ML-r²SCAN predicts that CaPd3Cu2 [P6/mmm] has a ρ × λ (worst axis) of 18.3 ×10⁻¹⁶ Ω m².
ML-r²SCAN gives Ga4NiSn2S7 [P1] a F_vib including zero-point energy at 100 K of 33.0 meV atom⁻¹.
ML-r²SCAN gives RhIr2Al8 [Immm] a lowest plasma frequency ω_p of 2.92 eV.
ML-r²SCAN gives LiPr3MgTaIr2 [Cmc2_1] an rms Fermi velocity ⟨v_F²⟩^(1/2) of 2.49 ×10⁵ m/s.